Within ML-DFT (r2SCAN), YNb6Sn6 (space group Immm) is found to have a total DOS at the Fermi energy calculated with SOC of 0.264 per eV per atom.